Typical value at room temperature, ML-estimated elastic modulus of V₂AlB₂: 299 GPa
Typical value at room temperature, ML-estimated elastic modulus of Nb0.83Ni2.17: 232 GPa